| Formula | Functional | Remark | Estimated optical band gap (Tauc) [eV] |
|---|---|---|---|
| amorphous Ni62Si34Sc4 oxynitride with 14% N | ML-r2SCAN with HSE06's shift | a learned potential made the glass; this method failed a lab check | 4.20 |
| amorphous aluminum silicon oxynitride (Si/(Al+Si) = 0.21, N/(N+O) = 0.35) | ML-r2SCAN with HSE06's shift | a learned potential made the glass; this method failed a lab check | 4.85 |
| a-K0.4Al0.38P0.14Hf0.08O1.28 | ML-r2SCAN with HSE06's shift | a learned potential made the glass; this method failed a lab check | 5.52 |
| amorphous Zr78Si14Sr8 oxide | ML-r2SCAN with HSE06's shift | a learned potential made the glass; this method failed a lab check | 5.24 |
| a-Bi0.37Zr0.34Ti0.29O1.81 | ML-r2SCAN with HSE06's shift | a learned potential made the glass; this method failed a lab check | 3.75 |
| amorphous zirconium lanthanum hafnium boron oxynitride (La/(Zr+La+Hf+B) = 0.18, Hf/(Zr+La+Hf+B) = 0.14, B/(Zr+La+Hf+B) = 0.13, N/(N+O) = 0.31) | ML-r2SCAN with HSE06's shift | a learned potential made the glass; this method failed a lab check | 3.52 |
| amorphous H63Zr37 oxide | ML-r2SCAN with HSE06's shift | a learned potential made the glass; this method failed a lab check | 5.14 |
| amorphous silicon boron calcium oxynitride (B/(Si+B+Ca) = 0.21, Ca/(Si+B+Ca) = 0.2, N/(N+O) = 0.37) | ML-r2SCAN with HSE06's shift | a learned potential made the glass; this method failed a lab check | 5.34 |
| amorphous aluminum silicon oxynitride (Si/(Al+Si) = 0.25, N/(N+O) = 0.38) | ML-r2SCAN with HSE06's shift | a learned potential made the glass; this method failed a lab check | 4.85 |
| amorphous silicon aluminum boron oxynitride (Al/(Si+Al+B) = 0.39, B/(Si+Al+B) = 0.08, N/(N+O) = 0.27) | ML-r2SCAN with HSE06's shift | a learned potential made the glass; this method failed a lab check | 5.56 |
| amorphous Sn67Ge17Nb16 oxide | ML-r2SCAN with HSE06's shift | a learned potential made the glass; this method failed a lab check | 3.15 |
| amorphous Nb70Mg30 oxide | ML-r2SCAN with HSE06's shift | a learned potential made the glass; this method failed a lab check | 4.32 |
| a-Zr0.71La0.24Ti0.05O1.88 | ML-r2SCAN with HSE06's shift | a learned potential made the glass; this method failed a lab check | 4.87 |
| amorphous Ge8Se33In59 | ML-r2SCAN with HSE06's shift | a learned potential made the glass; this method failed a lab check | 0.41 |
| amorphous silicon zirconium calcium oxynitride (Zr/(Si+Zr+Ca) = 0.34, Ca/(Si+Zr+Ca) = 0.12, N/(N+O) = 0.5) | ML-r2SCAN with HSE06's shift | a learned potential made the glass; this method failed a lab check | 3.68 |
| amorphous Si94Ni6 oxynitride with 38% N | ML-r2SCAN with HSE06's shift | a learned potential made the glass; this method failed a lab check | 4.51 |
| amorphous Pd77Pb23 oxide | ML-r2SCAN with HSE06's shift | a learned potential made the glass; this method failed a lab check | 3.11 |
| amorphous Sb38Ge10Se52 | ML-r2SCAN with HSE06's shift | a learned potential made the glass; this method failed a lab check | 1.00 |
| a-In0.77Sn0.14Zr0.09O1.61 | ML-r2SCAN with HSE06's shift | a learned potential made the glass; this method failed a lab check | 2.36 |
| amorphous Si56La33Ca11 oxide | ML-r2SCAN with HSE06's shift | a learned potential made the glass; this method failed a lab check | 6.43 |
| a-Y0.85Nb0.15O1.65 | ML-r2SCAN with HSE06's shift | a learned potential made the glass; this method failed a lab check | 4.58 |
| a-Al0.5B0.22Ca0.19Si0.09O1.45 | ML-r2SCAN with HSE06's shift | a learned potential made the glass; this method failed a lab check | 6.23 |
| a-Ge0.3Te0.25Se0.19S0.26 | ML-r2SCAN with HSE06's shift | a learned potential made the glass; this method failed a lab check | 1.12 |
| a-Si0.52Al0.43Ge0.05O1.78 | ML-r2SCAN with HSE06's shift | a learned potential made the glass; this method failed a lab check | 5.74 |